Estimated by a model fitted to DFT

When a F_N-Be_B pair in hexagonal boron nitride is calculated with ML-DFT-HSE06 (remark: shallow levels aren't counted), the (1+/0) CTL above the VBM is 3.78 eV.
We ran ML-predicted DFT-HSE06 on a Li_i-B_C pair in 4H-carborundum and found that its binding energy (n-type limit, EF = Ec, positive = bound) is 0.95 eV.
When a Ga_i-O_N pair in wurtzite gallium mononitride is calculated with ML-DFT-HSE06, the binding energy ((O_N–Ga_i)× from O_N• + Ga_i• + 2 e⁻, positive = bound) is 0.82 eV.
We ran ML-predicted DFT-HSE06 on an Y_Ga-Fe_Ga pair in zinc-blende gallium monoarsenide [F-43m, No. 216] and found that its binding energy ((Fe_Ga–Y_Ga)′ from Fe_Ga′ + Y_Ga×, positive = bound) is 0.08 eV.
When a Sb_Sn-Ge_Sn pair in tetragonal rutile tin(IV) oxide is calculated with estimated DFT-HSE06, the binding energy (p-type limit, EF = Ev, positive = bound) is -0.28 eV.
We ran ML-DFT-r2SCAN on Be_i migration in rhombohedral lithium metatantalate (charge state +2) and found that its migration barrier is 1.01 eV.
We ran estimated DFT-HSE06 on a Ni_i-Mo_Ti pair in rutile titanium(IV) oxide (remark: shallow levels aren't counted) and found that its (2+/1+) CTL above the VBM is 2.66 eV.
We ran ML-estimated DFT-r2SCAN on Ar_i migration in wurtzite zinc monoxide (charge state 0) and found that its migration barrier is 0.68 eV.
We ran ML-DFT-HSE06 on a Ta_Y-Lu_Y pair in cubic yttrium(III) oxide and found that its binding energy ((Lu_Y–Ta_Y)•• from Lu_Y× + Ta_Y••, positive = bound) is 0.14 eV.
We ran surrogate DFT-r2SCAN on H migration by the interstitial mechanism in ZnTe [F-43m] (zinc-blende, charge +1) and found that its migration barrier is 0.5 eV.
When a Cr_i-C_i pair in diamond cubic elemental silicon is calculated with ML-predicted DFT-HSE06, the binding energy ((C_i–Cr_i)× from C_i′ + Cr_i•, positive = bound) is 2.08 eV.
When an In_Zr-Fe_Zr pair in ordered Hf0.5Zr0.5O2 [Pc, No. 7] (ordered alloy phase) is calculated with ML-estimated DFT-HSE06 (remark: shallow levels aren't counted), the (0/1-) CTL above the VBM is 1.05 eV.